Output of a DFT surrogate

AgNiAsS₂ in Cmc2₁, (130) slab
functional: ML-RPBE
C adsorption energy (RPBE): 3.64 eV

LaCaB3O7 in Cmme
functional: ML-r²SCAN
total (electronic + ionic) dielectric constant: 12.9

Sr₂La₃Ni₄Ir₂Rh₂ in R-3m
functional: ML-r²SCAN
Drude plasma frequency: 2.21 eV

CaTiSb₂ in R-3m, (02-21) slab
functional: ML-RPBE
N adsorption energy (RPBE): 0.12 eV